## (0001) lithium borocarbide surface (space group R-3m)
ML-r2SCAN+rVV10 results
ionization energy: 1.83 eV

## Os2N (space group I41/amd), N migration by the vacancy mechanism, path: the easiest
ML-r2SCAN on a learned potential's paths results
migration barrier: 2.51 eV

## β-(AlxGa1−x)2O3 (x = 0.375)/β-(AlxGa1−x)2O3 (x = 0.75) heterojunction grown on β-Ga2O3(010)
an ML model of a dielectric-dependent hybrid+SOC results
remark: this method failed a lab check
valence band offset E_v(β-Al0.75Ga1.25O3) − E_v(β-Al1.5Ga0.5O3): 0.15 eV

## Ca2Zr7O16 (space group R-3)
ML-DFT-r2SCAN results
hole effective mass m_h*: 3.9 m_e

## (1 0 -1) Ti4Mn2ZnC2 surface (space group P2/m)
ML-r2SCAN+rVV10 results
work function Φ: 3.90 eV

## c-BN(001)/HfC interface
ML-r2SCAN with HSE06 band edges results
remark: this method failed a lab check
Schottky barrier to the conduction band: 2.93 eV

## (0 1 0) In(SeO3)Br surface (space group Pnma), from the bulk band edges
ML-DFT-r2SCAN results
ionization energy: 7.76 eV

## Y3RhFe2Zn3 (space group P-62m)
ML-DFT-r2SCAN results
E_f: -0.29 eV atom⁻¹

## melt-quenched amorphous Mo0.04Si0.69N0.27 (ρ = 2.445 g/cm³)
ML-DFT-r2SCAN results
remark: a learned potential made the glass
static dielectric constant: 14.9

## aluminum (space group Im-3m), isolated Rh impurity
ML-DFT-r2SCAN results
solution energy relative to the elemental solute: -2.30 eV

## P63/mmc Nd(0001) on Fd-3m ZnAl2O4(110), fit 2
ML-r2SCAN+rVV10 with HSE06 band edges results
remark: this method failed a lab check; 4f levels left out
Schottky barrier to the conduction band: 1.86 eV

## Ga4AlN5 (space group I-4m2), C dopant on a N site
ML-DFT-HSE06 results
remark: further charges may be stable
(0/-) CTL above the VBM: 1.08 eV

## WAlSn (space group P3_212)
ML-DFT-PBEsol results
predicted energy gap: 0.00 eV

## SrHf0.25Ti0.75O3/PbHfO3 on BaZr0.75Sn0.25O3(001)
an ML model of a dielectric-dependent hybrid+SOC results
remark: this method failed a lab check
conduction band offset E_c(PbHfO3) − E_c(SrHf0.25Ti0.75O3): 0.56 eV

## K3IF8 (space group I4/mmm)
ML-r2SCAN and HSE06 results
optical dielectric constant: 2.20

## melt-quenched amorphous Si0.63La0.23Y0.14O1.815
ML-DFT-HSE06 results
remark: a learned potential made the glass
predicted E_g (with band tails): 5.82 eV